Learned estimates of DFT results for real and hypothetical materials.

[ML-r2SCAN meta-GGA] Ge2 Sb4 Sr3 (space group Cc, monoclinic): static dielectric constant κ = 18.8
[ML-r²SCAN and r²SCAN+rVV10] Ba6 Hf5 S16 (space group I4/mmm, tetragonal): static dielectric constant κ = 53.7
[ML-r2SCAN meta-GGA] Mg2 Mo1 O7 Se1 (space group P2₁, monoclinic): static dielectric constant κ = 6.7
[ML-r²SCAN+rVV10 and HSE06] C4H6BCrF5N2 (space group C2/c): static dielectric constant κ = 3.91
[ML-r²SCAN and r²SCAN+rVV10] As1 Mg3 O4 (space group Cc, monoclinic): static dielectric constant κ = 11.0
[ML-r²SCANh] As2 Ge1 (space group Pmc2₁, orthorhombic): static dielectric constant κ = 11.3
[ML-r²SCAN+U and HSE06] Hf1 O6 Ti1 V1 (space group Cc, monoclinic): static dielectric constant κ = 39.3
[ML-r2SCAN meta-GGA] O5 Se1 Sn2 (space group C2/m, monoclinic): static dielectric constant κ = 18.6
[ML-r2SCAN meta-GGA] F6 Pa1 Tl1 (space group R3̄m, rhombohedral): static dielectric constant κ = 13.1
[ML-r²SCANh] Be3 O9 Pb1 Sn2 (space group Pbam, orthorhombic): static dielectric constant κ = 11.6
[ML-r²SCANh] Fe1 O10 Sn2 Te1 Ti2 (space group Aem2, orthorhombic): static dielectric constant κ = 24.1
[ML-r²SCAN and r²SCAN+rVV10] Ca3 Ge1 S2 Se2 (space group Cmc2₁, orthorhombic): static dielectric constant κ = 17.8
[ML-r2SCAN meta-GGA] NaCaSiO7 (space group P-1): static dielectric constant κ = 6.9
[ML-r2SCAN meta-GGA] Ra2SnOF6 (space group Cc): static dielectric constant κ = 10.0
[ML-r2SCAN meta-GGA] O4 Sr1 Y2 (space group I4₁, tetragonal): static dielectric constant κ = 16.7
[ML-r2SCAN meta-GGA] S3 Sc2 Se4 Si1 W3 (space group P2₁/c, monoclinic): static dielectric constant κ = 15.5
[ML-r2SCAN meta-GGA] RaInO3 (space group C2/m): static dielectric constant κ = 17.3
[ML-r²SCAN+U and HSE06] Rb₂Ni(SeO₄)₂·2H₂O (space group P1̄, triclinic): static dielectric constant κ = 5.94
[ML-r²SCAN and r²SCAN+rVV10] Be₂(BO₃)(OH)·H₂O (space group P1, triclinic): static dielectric constant κ = 5.18
[ML-r²SCAN+U and PBEsol+U] β-MnB₄O₇: static dielectric constant κ = 8.6
[ML-r²SCAN and r²SCAN+rVV10] Cd1 S3 Se1 (space group Pnma, orthorhombic): static dielectric constant κ = 12.3
[ML-r2SCAN meta-GGA] ordered K₀.₅Rb₀.₅TaTeO₆ (space group P2/c, monoclinic): static dielectric constant κ = 16.7
[ML-r²SCAN+U and HSE06] B2 Mg1 O4 (space group P1̄, triclinic): static dielectric constant κ = 8.2
[ML-r²SCANh] Co1 Mn1 Na1 Rb1 Se5 Sn1 (space group P1̄, triclinic): static dielectric constant κ = 10.5
[ML-r²SCAN+U] Nb1 O4 Rh1 (space group P4₃, tetragonal): static dielectric constant κ = 28.5
[ML-r2SCAN meta-GGA] Bi2 In1 Nb1 O7 (space group Cmmm, orthorhombic): static dielectric constant κ = 126
[ML-HSE06 hybrid DFT] B1 O3 Sb1 (space group P2₁/c, monoclinic): static dielectric constant κ = 8.7
[ML-r²SCAN+U and HSE06] ZnNiP2O7 (space group C2): static dielectric constant κ = 9.9
[ML-r2SCAN meta-GGA] Al3 F12 Sc1 (space group R3̄c, rhombohedral): static dielectric constant κ = 5.45
[ML-r2SCAN meta-GGA] As2 Ba3 Cr2 Cu6 Ga3 S14 (space group C2/c, monoclinic): static dielectric constant κ = 14.9
[ML-r²SCAN+U, with HSE06's ε∞] Ti2VO5 (space group P21/m): static dielectric constant κ = 23.0
[ML-r²SCAN+rVV10 and PBEsol+U] Cr1 In1 S3 (space group Pnma, orthorhombic): static dielectric constant κ = 11.3